These calculated values have been blurred a little, so none is exact

Formula & Space group & Case & Theory & Remark & Result \\
\hline
zinc-blende ZnSe & - & V_Se-V_Se complex & approximate HSE06 & - & binding energy (positive if they attract) (v_Se(+2) + v_Se(+2) → v_Se–v_Se(+4)) -1.3 eV \\
monoclinic HfO2 & P21/c & complex of silicon at a hafnium site and titanium replacing a hafnium atom & approximate HSE06 & some electrons of Si_Hf–Ti_Hf(-3) may be the host's own; some electrons of Si_Hf(-2) may be the host's own & binding energy (positive if they attract) (Si_Hf(-2) + Ti_Hf(-1) → Si_Hf–Ti_Hf(-3)) -0.19 eV \\
wurtzite AlN & P63mc & complex of hafnium replacing an aluminum atom and yttrium replacing an aluminum atom & approximate HSE06 & - & neutral-state association energy 0.4 eV \\
β-Ga2O3 & - & Si-on-Ga substitution next to one Ti atom in place of a host Ga atom & approximate HSE06 & - & binding energy of the +2 complex -0.03 eV \\
bixbyite In2O3 & Ia-3 & substitutional Hf on the In sublattice paired with substitutional Zn on the In sublattice & approximate HSE06 & - & binding energy (positive if they attract) (Hf_In(+1) + Zn_In(0) → Hf_In–Zn_In(+1)) 0.2 eV \\
4H-SiC & - & B on Si's site next to O on C's site & approximate HSE06 & - & neutral-state association energy 3.78 eV \\
Hf0.5Zr0.5O2 in hafnia's polar orthorhombic form, with Hf and Zr in alternate (001) planes & - & nearest-neighbor pair of Y at a Hf site and Y at a Hf site & approximate HSE06 & - & binding energy for E_F pinned at the conduction band's bottom -0.31 eV \\
wurtzite ZnO & - & Li_Zn substitution beside chlorine on the oxygen site & approximate HSE06 & a level of Li_Zn(0) may be missing; Li_Zn probably holds its hole too weakly here & binding energy in the neutral charge state 3.5 eV \\
silicon & - & As_Si-Sn_Si complex & approximate HSE06 & - & binding energy (positive if they attract) (between neutral defects) -0.09 eV \\
rock-salt MgO & - & Ga_Mg-Sc_Mg pair & approximate HSE06 & - & binding energy (attraction positive) for Ga_Mg(-1) + Sc_Mg(+1) → Ga_Mg–Sc_Mg(0) 0.81 eV \\
hafnon, HfSiO4 & - & 1NN complex of the V_O defect with the Ti_Hf substitutional defect & approximate HSE06 & - & charge-conserving binding energy for Ti_Hf(-2) + v_O(0) → Ti_Hf–v_O(-2) 0.89 eV \\
wurtzite GaN & P63mc & single Ga vacancy and a single B atom replacing Ga on neighbouring sites & approximate HSE06 & B_Ga–v_Ga can rearrange into a lower defect & pair binding energy at total charge +1 0.36 eV \\
cubic Sc2O3 & Ia-3 & N_O-H_i pair & approximate HSE06 & - & binding energy (attraction positive) for N_O(-1) + H_i(+1) → N_O–H_i(0) 1.64 eV \\
orthorhombic Si2N2O & - & C_N substitution paired with C substituting for N & approximate HSE06 & - & complex binding energy for total charge -2 -0.84 eV \\
α-Al2O3 & - & O vacancy beside substitutional N on the O sublattice & approximate HSE06 & - & binding energy (positive if they attract) (N_O(0) + v_O(+2) → N_O–v_O(+2)) 0.29 eV \\
α-quartz SiO2 & P3221 & substitutional C on the Si site paired with the C_Si substitutional defect at nearest-neighbour distance & approximate HSE06 & C_Si–C_Si(0) may not be converged & defect-pair binding energy for C_Si(0) + C_Si(0) → C_Si–C_Si(0) 0.02 eV \\